GeNiSn in F-43m, cubic, Ni vacancy defect (Vac_Ni), under the most favorable growth conditions for the defect by ML-r2SCAN with HSE06 band edges (remark: further charges may be stable) → ΔEf(q = 0) with the Fermi energy at the VBM 0.87 eV
rutile iridium oxide (100) on top of orthorhombic yttrium fluoride (010) by ML-r2SCAN+rVV10 → interface dipole barrier 0.68 eV